Q: What does ML-r2SCAN+rVV10 give for LaInSe₃ (R3m)?
A: The hole density-of-states effective mass is 2.6 m₀.

Q: What does ML-r2SCAN+rVV10 give for La₃Sc₄InSe₁₂ (I4₁22)?
A: The hole density-of-states effective mass is 1.1 m₀.